Machine-learning estimates, not calculations

With ML-r2SCAN, we obtain for In(i) with charge +3 in SiC in P63mc (4H) a kinetic barrier to long-range diffusion of 2.24 eV.